Zn₂Cu₂IrPd (space group C2/m)
functional: ML-DFT-r2SCAN
shear modulus: 59 GPa

GaRh₂Si₂ (011) surface (space group P2₁/c)
functional: ML-DFT-r2SCAN
work function: 4.6 eV